These notes report only estimates from a machine-learned model of what the named methods would give, not calculations or measurements. Some random noise has been added.

Method: ML-estimated DFT (r2SCAN); property: relaxed film-substrate work of separation; structure: Nb(110) on ZrO2(210) (polar orthorhombic hafnia structure) with silicon impurities at 3.4e14 cm⁻² trapped beneath the film (remark: not checked against measurements); value: 1.50 J m-2.
Question: For TiN(001) on CaF2(110) (fluorite type) with 12.1 atoms of chromium per square nanometre trapped beneath the film (remark: this method failed a lab check: a work of adhesion's change between two substrates), what is the relaxed film-substrate work of separation in ML-estimated r2SCAN+rVV10? Answer: about 1.3 J m-2.
ML-estimated r2SCAN+rVV10 predicts the relaxed separation work for Nb(110) on Ti-ended Ti5Si3(0001) (Mn5Si3 type) with 9.8 atoms/nm² of hydrogen where the two meet (remark: this method has passed no lab check, and failed one on pairs that react) to be 2.6 J m-2.
When Pd(111) on ZrO2(001) (tetragonal zirconia structure) with 5.2e14 chlorine atoms per square centimetre where the two meet (remark: this method failed a lab check: a work of adhesion's change between two substrates) is treated with ML-estimated r2SCAN+rVV10, the relaxed film-substrate work of separation is 0.5 J m-2.
Within the ML-estimated DFT (r2SCAN) approximation, the relaxed film-substrate work of separation for Ni(111) bonded to LaInO3(100) (orthorhombic perovskite type) with 0.12 ML of hydrogen in between (remark: not checked against measurements) takes the value 1.36 J m-2.
Our ML-estimated DFT (r2SCAN) estimate of the interfacial work of separation (both surfaces relaxed, impurity retained by the one that binds it more strongly) for Cd(0001) deposited over boron at a dose of 1.1e15 cm^-2 on V-ended SrVO3(001) (cubic perovskite type) (remark: not checked against measurements) is 1.0 J m-2.
Density functional theory with ML-estimated DFT (r2SCAN) puts the work of separation for an overlayer of Bi(0001) on Pd2Si(10-11) (Fe2P type) with zirconium at a dose of 7.0e14 cm^-2 at the buried interface (remark: not checked against measurements) at 2.0 J m-2.
For the Ag(111)-on-ZrN(001) (rock salt type) interface carrying 1.9e14 carbon atoms per square centimetre (remark: not checked against measurements), ML-estimated DFT (r2SCAN) gives the separation energy per unit area (after relaxation, impurity kept on the side that minimizes the energy) as 1.1 J m-2.
Property: relaxed separation energy per unit area; system: an interface holding hydrogen impurities at 1.1e15 cm⁻² between In(101) and YAlO3(100) (orthorhombic perovskite type) (remark: not checked against measurements); ML-estimated DFT (r2SCAN) value: 0.1 J m-2.
For reference, the ML-estimated r2SCAN+rVV10 relaxed adhesion energy (work per area to split the interface, minimized over which surface keeps the impurity) for Ir(001) deposited over chlorine impurities at 4.6e14 cm⁻² on RuB2(110) (ruthenium diboride type) (remark: this method has passed no lab check, and failed one on pairs that react) is 1.0 J m-2.
In this work, the film-substrate work of separation (including relaxation, with the impurity remaining on the surface where it is more stable) for Cu(111) in contact with ZnTiO3(0001) (ilmenite type) across an interface containing fluorine at a coverage of 0.69 ML (remark: not checked against measurements) at the ML-estimated DFT (r2SCAN) level is 0.8 J m-2.
We consider Hf-ended SrHfO3(101) (orthorhombic perovskite type) covered first with sulfur at an areal density of 13.6 nm^-2 and then with La(001) (remark: not checked against measurements), for which the ML-estimated DFT (r2SCAN) relaxed separation work is about 0.6 J m-2.
